| crystal | functional | remark | result |
|---|---|---|---|
| InGaAs (In content 37.5%)/In0.625Al0.3125Ga0.0625As heterojunction, strained to Ge (110) | ML-HSE06+SOC | this method failed a lab check | VBM of In0.375Ga0.625As relative to In0.625Al0.3125Ga0.0625As 0.08 eV |
| In0.6875Al0.3125As0.875Sb0.125/InAlSb (In content 56.25%) heterojunction, strained to InSb (001) | ML-HSE06+SOC | this method failed a lab check | VBM of In0.6875Al0.3125As0.875Sb0.125 relative to In0.5625Al0.4375Sb -0.03 eV |
| HgZnS (Hg content 50%)/MgSe heterojunction, strained to In0.5625Ga0.4375As (001) | ML-HSE06+SOC | this method failed a lab check | VBM of Hg0.5Zn0.5S relative to MgSe 0.75 eV |
| GaAlAs (Ga content 62.5%)/In0.625Al0.375As0.8125P0.1875 heterojunction, strained to AlAs (001) | ML-HSE06+SOC | this method failed a lab check | VBM of Ga0.625Al0.375As relative to In0.625Al0.375As0.8125P0.1875 -0.11 eV |
| AlSb/AlGaSb (Al content 56.25%) heterojunction, strained to InP (001) | ML-HSE06+SOC | this method failed a lab check | VBM of AlSb relative to Al0.5625Ga0.4375Sb -0.21 eV |
| Al0.875Ga0.125As0.4375P0.5625/InAlP (In content 12.5%) heterojunction, strained to InP (001) | ML-HSE06+SOC | this method failed a lab check | VBM of Al0.875Ga0.125As0.4375P0.5625 relative to In0.125Al0.875P 0.16 eV |
| In0.1875Al0.8125As0.1875Sb0.8125/GaAsSb (Sb content 81.25%) heterojunction, strained to InP (001) | ML-HSE06+SOC | this method failed a lab check | VBM of In0.1875Al0.8125As0.1875Sb0.8125 relative to GaAs0.1875Sb0.8125 -0.29 eV |
| HgZnSe (Hg content 31.25%)/In0.25Ga0.75As0.4375Sb0.5625 heterojunction, strained to Zn0.575Cd0.425Se (110) | ML-HSE06+SOC | this method failed a lab check | VBM of Hg0.3125Zn0.6875Se relative to In0.25Ga0.75As0.4375Sb0.5625 -1.19 eV |
| MgSTe (Te content 25%)/InGaP (In content 87.5%) heterojunction, strained to GaAs (001) | ML-HSE06+SOC | this method failed a lab check | VBM of MgS0.75Te0.25 relative to In0.875Ga0.125P -0.70 eV |
| ZnO/In0.0625Al0.8125Ga0.125N on ZnO(0001) | ML-HSE06+SOC | this method failed a lab check | VBM of ZnO relative to In0.0625Al0.8125Ga0.125N 0.44 eV |
| In0.875Ga0.125As/In0.625Al0.1875Ga0.1875As on AlP(001) | ML-HSE06+SOC | this method failed a lab check | VBM of In0.875Ga0.125As relative to In0.625Al0.1875Ga0.1875As 0.20 eV |
| AlGaSb (Al content 62.5%)/AlGaSb (Al content 87.5%) heterojunction, strained to GaSb (001) | ML-HSE06+SOC | this method failed a lab check | VBM of Al0.625Ga0.375Sb relative to Al0.875Ga0.125Sb 0.12 eV |
| InGaSb (In content 50%)/InAlSb (In content 18.75%) heterojunction, strained to In0.125Al0.875Sb (001) | ML-HSE06+SOC | this method failed a lab check | VBM of In0.5Ga0.5Sb relative to In0.1875Al0.8125Sb 0.44 eV |
| AlGaAs (Al content 75%)/AlAsP (P content 37.5%) heterojunction, strained to GaAs (001) | ML-HSE06+SOC | this method failed a lab check | VBM of Al0.75Ga0.25As relative to AlAs0.625P0.375 0.28 eV |
| InGaP (In content 18.75%)/In0.0625Ga0.9375P0.625Sb0.375 heterojunction, strained to GaAs (001) | ML-HSE06+SOC | this method failed a lab check | VBM of In0.1875Ga0.8125P relative to In0.0625Ga0.9375P0.625Sb0.375 -0.66 eV |
| In0.125Al0.75Ga0.125N/In0.125Al0.5Ga0.375N on GaN(0001) | ML-HSE06+SOC | this method failed a lab check | VBM of In0.125Al0.75Ga0.125N relative to In0.125Al0.5Ga0.375N -0.20 eV |
| SiGe (Ge content 81.25%)/In0.1875Al0.125Ga0.6875As0.0625P0.9375 heterojunction, strained to GaAs (001) | ML-HSE06+SOC | this method failed a lab check | VBM of Si0.1875Ge0.8125 relative to In0.1875Al0.125Ga0.6875As0.0625P0.9375 0.82 eV |
| In0.6875Al0.3125As0.5P0.5/ZnSe heterojunction, strained to In0.75Al0.25As (001) | ML-HSE06+SOC | this method failed a lab check | VBM of In0.6875Al0.3125As0.5P0.5 relative to ZnSe 0.34 eV |
| InGaP (In content 93.75%)/In0.3125Al0.5625Ga0.125P0.625Sb0.375 heterojunction, strained to In0.625Al0.375As (001) | ML-HSE06+SOC | this method failed a lab check | VBM of In0.9375Ga0.0625P relative to In0.3125Al0.5625Ga0.125P0.625Sb0.375 -0.40 eV |
| ZnO/AlGaN (Al content 18.75%) heterojunction, strained to GaN (0001) | ML-HSE06+SOC | this method failed a lab check | VBM of ZnO relative to Al0.1875Ga0.8125N 0.23 eV |
| ZnCdSe (Zn content 25%)/CdSeTe (Te content 50%) heterojunction, strained to CdTe (001) | ML-HSE06+SOC | this method failed a lab check | VBM of Zn0.25Cd0.75Se relative to CdSe0.5Te0.5 -0.16 eV |
| InGaAs (In content 68.75%)/GaAsSb (Sb content 68.75%) heterojunction, strained to In0.875Al0.125P (001) | ML-HSE06+SOC | this method failed a lab check | VBM of In0.6875Ga0.3125As relative to GaAs0.3125Sb0.6875 -0.54 eV |
| InGaAs (In content 81.25%)/Hg0.375Cd0.625S0.625Te0.375 heterojunction, strained to InAs0.625P0.375 (001) | ML-HSE06+SOC | this method failed a lab check | VBM of In0.8125Ga0.1875As relative to Hg0.375Cd0.625S0.625Te0.375 0.23 eV |
| In0.375Ga0.625As0.4375Sb0.5625/AlGaSb (Al content 93.75%) heterojunction, strained to In0.3125Ga0.6875Sb (001) | ML-HSE06+SOC | this method failed a lab check | VBM of In0.375Ga0.625As0.4375Sb0.5625 relative to Al0.9375Ga0.0625Sb 0.31 eV |